compound; theory; remark; work of separation [J/m²]
I4/mcm CoSn2(101) on I4/mmm Bi2O2Te(101); ML-r2SCAN+rVV10; this method failed a lab check; 0.70
F-43m AlP(111)B on R-3m Bi(0001), fit 2; ML-r2SCAN+rVV10; this method failed a lab check; 0.68
SnTe(100) with a Li(110) overlayer; ML-r2SCAN+rVV10; this method failed a lab check; 1.21
NdScO₃(100) with a NaCl(100) overlayer; ML-r2SCAN+rVV10; this method failed a lab check; 0.61
Bi(0001) with a NaF(100) overlayer, lattice match 2; ML-r2SCAN+rVV10; this method failed a lab check; 0.24
Cu₂WS₄(001) with a SiGe(110) overlayer; ML-r2SCAN+rVV10; this method failed a lab check; 0.43
Li₂O(111) with a K₃OI(110) overlayer; ML-r2SCAN+rVV10; this method failed a lab check; 0.27
HfTe₂(0001) with a HfB₂(0001) overlayer; ML-r2SCAN+rVV10; this method failed a lab check; 1.69
CrCl₃(0001) with a CaO(100) overlayer; ML-r2SCAN+rVV10; this method failed a lab check; 0.32
GaF₃(0001) with a cubic GeTe(100) overlayer; ML-r2SCAN+rVV10; this method failed a lab check; 0.63
Fm-3m Al(100) on Pbcn MgTe2O5(010); ML-r2SCAN+rVV10; this method failed a lab check; 1.77
AlP(110) with an AlNbO₄(110) overlayer; ML-r2SCAN+rVV10; this method failed a lab check; 1.03
BaSnO₃(110) with a FeAl₃Si₂(001) overlayer; ML-r2SCAN+rVV10; this method failed a lab check; 2.99
PbZrO₃(001) with a SrCaSi(101) overlayer; ML-r2SCAN+rVV10; this method failed a lab check; 1.85
Pm-3m PrB6(111) on R-3m Ti5Al2C3(0001); ML-r2SCAN+rVV10; this method failed a lab check; 3.66
R-3m TlBiTe2(01-12) on R-3c Ga2O3(0001), fit 2; ML-r2SCAN+rVV10; this method failed a lab check; 0.62